Surrogate-model predictions

{"formula": "monoclinic HfO2", "case": "Hf vacancy immediately neighbouring the Ba-on-Hf substitution", "xc": "surrogate HSE06", "energy released by the reaction Ba_Hf(-2) + v_Hf(0) → Ba_Hf–v_Hf(-2) [eV]": 2.23}
{"formula": "wurtzite BeO", "case": "Zn on Be's site next to interstitial Li", "xc": "ML-predicted HSE06", "binding energy (positive if they attract) (Zn_Be(-2) + Li_i(-1) → Zn_Be–Li_i(-3)) [eV]": 0.45}
{"formula": "Si-I", "case": "nearest-neighbour configuration of the C-on-Si substitution and O occupying one Si site", "xc": "ML-estimated HSE06", "binding energy in the neutral charge state [eV]": 1.15}
{"formula": "β-Si3N4", "case": "Ga on N's site next to interstitial H", "xc": "ML-estimated HSE06", "binding energy for all-neutral constituents [eV]": 1.71}
{"formula": "4H-SiC", "case": "N_Si-Fe_i complex", "xc": "ML-HSE06", "binding energy of the -1 complex [eV]": 1.73}
{"formula": "cubic BAs", "sg": "F-43m", "case": "substitutional Se on the As site next to Li at a site normally held by B", "xc": "surrogate HSE06", "binding energy with the Fermi level at mid-gap [eV]": 1.78}
{"formula": "zinc-blende GaAs", "case": "complex of a selenium atom occupying an arsenic site and a carbon interstitial", "xc": "ML-HSE06", "defect-pair binding energy for Se_As(+1) + C_i(0) → Se_As–C_i(+1) [eV]": 0.29}
{"formula": "litharge-type SnO", "case": "K occupying one Sn site with Ti on the Sn sublattice as its nearest neighbour", "xc": "estimated HSE06", "binding energy for K_Sn(-1) + Ti_Sn(0) → K_Sn–Ti_Sn(-1) [eV]": 0.05}
{"formula": "HfZrO4", "sg": "Pc", "case": "Zn_Hf-O_i complex, an ordered alloy", "xc": "ML-estimated HSE06", "charge-conserving binding energy for Zn_Hf(-4) + O_i(-2) → Zn_Hf–O_i(-6) [eV]": -0.19}
{"formula": "monoclinic Ga2O3", "case": "nearest-neighbor pair of a Zr atom occupying a Ga site and Ag in place of one Ga atom", "xc": "estimated HSE06", "charge-neutral pair binding energy [eV]": 3.25}
{"formula": "bulk 2H-WSe2", "case": "one As atom in place of a host Se atom as a nearest neighbour of a single In atom replacing W", "xc": "ML-predicted HSE06", "pair binding energy at total charge -1 [eV]": 0.09}
{"formula": "α-Al2O3", "case": "Cu_Al-K_i pair", "xc": "estimated HSE06", "pair binding energy (Cu_Al(-1) + K_i(+1) → Cu_Al–K_i(0)) [eV]": 0.95}
{"formula": "rutile GeO2", "case": "complex of interstitial H and Ga substituting for O at nearest-neighbour separation", "xc": "surrogate HSE06", "reaction energy gain for Ga_O(-1) + H_i(+1) → Ga_O–H_i(0) [eV]": 1}
{"formula": "monoclinic ZrO2", "case": "Nb at a Zr site next to interstitial N", "xc": "ML-estimated HSE06", "complex binding energy, Nb_Zr(-1) + N_i(-2) → Nb_Zr–N_i(-3) [eV]": -0.15}
{"formula": "wurtzite GaN", "sg": "P63mc", "case": "Ca substituting for Ga immediately neighbouring the La-on-Ga substitution", "xc": "estimated HSE06", "neutral complex dissociation energy [eV]": 0.22}
{"formula": "In0.5Ga0.5As, with In and Ga in alternate (001) planes (the real alloy is mostly random)", "case": "W_Ga substitution beside substitutional P on the In sublattice", "xc": "ML-predicted HSE06", "charge-conserving binding energy for P_In(0) + W_Ga(+1) → P_In–W_Ga(+1) [eV]": 0.32}
{"formula": "bixbyite Y2O3", "case": "nearest-neighbor pair of Ta in place of one Y atom and a Si_Y substitution", "xc": "estimated HSE06", "neutral-state association energy [eV]": 1.5}
{"formula": "zircon, ZrSiO4", "case": "nearest-neighbour pair of substitutional Zn on the Zr site and the P_Si substitutional defect", "xc": "surrogate HSE06", "E_B (neutral) [eV]": 5.66}
{"formula": "diamond", "case": "nearest-neighbour pair of substitutional Ga on the C site and Pd substituting for C", "xc": "ML-estimated HSE06", "binding energy of the pair in charge state +1 [eV]": 3.82}
{"formula": "rock-salt MgO", "case": "nearest-neighbour pair of the O vacancy and the Cu-on-Mg substitution", "xc": "estimated HSE06", "pair binding energy at total charge -1 [eV]": 0.77}
{"formula": "tetragonal SrTiO3", "case": "nearest-neighbor pair of a lithium atom at an interstitial site and magnesium substituting for titanium", "xc": "ML-estimated HSE06", "stabilization energy of the pair in Mg_Ti(-2) + Li_i(+1) → Mg_Ti–Li_i(-1) [eV]": 0.14}
{"formula": "wurtzite AlN", "case": "Nb_Al-Y_Al complex", "xc": "surrogate HSE06", "binding energy (positive if they attract) (Nb_Al(-2) + Y_Al(0) → Nb_Al–Y_Al(-2)) [eV]": 0.54}
{"formula": "wurtzite ZnO", "case": "Cl replacing an O atom next to Si at a Zn site", "xc": "ML-estimated HSE06", "binding energy (positive if they attract) (Fermi level at mid-gap) [eV]": -1.72}
{"formula": "α-quartz SiO2", "case": "I on O's site next to a vacancy of Si", "xc": "ML-estimated HSE06", "binding energy (positive if they attract) (I_O(+1) + v_Si(0) → I_O–v_Si(+1)) [eV]": 7.45}
{"formula": "sphalerite ZnTe", "case": "Ta_Zn-V_Te pair", "xc": "ML-HSE06", "binding energy, neutral complex from neutral partners [eV]": 0.62}
{"formula": "zinc-blende CdTe", "case": "In substituting for Cd and Ti at a site normally held by Cd on neighbouring sites", "xc": "estimated HSE06", "neutral-state association energy [eV]": 0.11}
{"formula": "h-BN", "sg": "P63/mmc", "case": "Si-on-B substitution in the first coordination shell of N substituting for B", "xc": "ML-HSE06", "complex binding energy, N_B(0) + Si_B(0) → N_B–Si_B(0) [eV]": 1.08}
{"formula": "2H-MoS2", "sg": "P63/mmc", "case": "O occupying one S site with the N_i defect as its nearest neighbour", "xc": "ML-estimated HSE06", "complex binding energy, O_S(0) + N_i(0) → O_S–N_i(0) [eV]": 0.5}
{"formula": "germanium", "case": "Ge vacancy beside Br on the Ge site", "xc": "ML-estimated HSE06", "binding energy evaluated at the conduction band's bottom [eV]": 2.82}
{"formula": "bixbyite In2O3", "case": "Cl_i defect directly beside Se substituting for O", "xc": "estimated HSE06", "binding energy with the Fermi level at mid-gap [eV]": 0.11}
{"formula": "rutile (TiO2)", "case": "As_O-Ga_Ti complex", "xc": "estimated HSE06", "binding energy (attraction positive) for As_O(+7) + Ga_Ti(-1) → As_O–Ga_Ti(+6) [eV]": 1.09}
{"formula": "tungstenite (WS2)", "sg": "P63/mmc", "case": "Se substituting for S adjacent to the Se-on-S substitution", "xc": "ML-estimated HSE06", "binding energy (positive if they attract) (Fermi level at the conduction band's bottom) [eV]": -0.1}